Estimates for ideal, clean interfaces

* Pnma CaZrO3(001) on Pnma SrZrO3(001): ML-r2SCAN+rVV10 W_sep 3.13 J m⁻²
* R3m MoS2(0001) on Fd-3m Si(110): ML-r2SCAN+rVV10 W_sep 0.4 J m⁻²